Surrogate-model predictions

ML-DFT-r2SCAN run on molybdenum mononitride in P-6m2, N_Mo + Mo_N antisite pair, charge: 0 finished: energy to exchange two nearby atoms = 7.36 eV
ML-r²SCAN+rVV10 run on thorium copper phosphide ThCu2P2 in P-3m1, Cu_Th + Th_Cu antisite pair, charge: 0 finished: energy to exchange two nearby atoms = 4.24 eV
ML-DFT-r2SCAN run on tantalum diboride in I4_1/amd, Ta_B + B_Ta antisite pair, charge: 0 finished: energy to exchange two nearby atoms = 7.31 eV
ML-DFT-r2SCAN run on As1 B2 Hf2 in R-3m, B_As + As_B antisite pair, charge: 0 finished: energy to exchange two nearby atoms = 2.98 eV
ML-r²SCAN+rVV10 run on copper selenide Cu7Se4 in Cmm2, Se_Cu + Cu_Se antisite pair, charge: 0 finished: energy to exchange two nearby atoms = 2.21 eV
ML-DFT-r2SCAN run on Mg2 O12 Si5 in P2/c, Si_Mg + Mg_Si antisite pair, charge: 0 finished: energy to exchange two nearby atoms = 3.82 eV
ML-r²SCAN+rVV10 run on ScF2 in P21/c, F and Sc on each other's sites, charge: 0 finished: energy to exchange two nearby atoms = 3.96 eV
ML-DFT-r2SCAN run on BaO in I4/mcm, Ba and O on each other's sites, charge: 0 finished: energy to exchange two nearby atoms = 9.15 eV
ML-DFT-r2SCAN run on Mg5MnAu6 in Immm, Mn and Au on each other's sites, charge: 0 finished: energy to exchange two nearby atoms = 0.27 eV
ML-r²SCAN+U run on lutetium aluminum oxide Lu2Al4O9 in Pbam, Lu_Al + Al_Lu antisite pair, charge: 0 finished: energy to exchange two nearby atoms = 2.43 eV
ML-DFT-r2SCAN run on FeGaGe in Fddd, Ga and Ge on each other's sites, charge: 0 finished: energy to exchange two nearby atoms = 0.03 eV
ML-r²SCAN+rVV10 run on copper bismuth selenide CuBi6Se9 in C2/m, Cu_Bi + Bi_Cu antisite pair, charge: 0 finished: energy to exchange two nearby atoms = 0.27 eV
ML-r²SCAN+rVV10 run on O3 Se2 Sr1 in Pcca, Se_Sr + Sr_Se antisite pair, charge: 0 finished: energy to exchange two nearby atoms = 3.64 eV
ML-DFT-r2SCAN run on yttrium indium oxide in Ibca, In_Y + Y_In antisite pair, charge: 0 finished: energy to exchange two nearby atoms = 0.16 eV
ML-DFT-r2SCAN run on As1 Mg2 O2 in I4/mmm, As_Mg + Mg_As antisite pair, charge: 0 finished: energy to exchange two nearby atoms = 4.63 eV
ML-DFT-r2SCAN run on As6 O5 P9 Ti20 in Pm-3m, P_O + O_P antisite pair, charge: 0 finished: energy to exchange two nearby atoms = 2.40 eV
ML-r²SCAN+rVV10 run on tin(IV) sulfide in P4_2/nmc, Sn_S + S_Sn antisite pair, charge: 0 finished: energy to exchange two nearby atoms = 3.60 eV
ML-DFT-r2SCAN run on copper gallium oxide Cu5GaO4 in C2, Cu_Ga + Ga_Cu antisite pair, charge: 0 finished: energy to exchange two nearby atoms = 1.41 eV
ML-DFT-r2SCAN run on RbZn₄(BO₃)₃ in No. 13, paired B-on-Zn and Zn-on-B antisites, charge: 0 finished: energy to exchange two nearby atoms = 2.04 eV
ML-DFT-r2SCAN run on BaThPd2P2 in P63/mmc, Pd and Ba on each other's sites, charge: 0 finished: energy to exchange two nearby atoms = 4.74 eV
ML-DFT-r2SCAN run on titanium nickel germanide Ti2Ni12Ge7 in P-6, Ti_Ni + Ni_Ti antisite pair, charge: 0 finished: energy to exchange two nearby atoms = 0.94 eV
ML-DFT-r2SCAN run on intermetallic Hf6CoGa2 in P-62m, Co_Ga + Ga_Co antisite pair, charge: 0 finished: energy to exchange two nearby atoms = 1.18 eV
ML-DFT-r2SCAN run on ScMo2 in P63/mmc, Mo and Sc on each other's sites, charge: 0 finished: energy to exchange two nearby atoms = 1.81 eV
ML-DFT-r2SCAN run on calcium orthogermanate in Pna2_1, Ge_Ca + Ca_Ge antisite pair, charge: 0 finished: energy to exchange two nearby atoms = 4.13 eV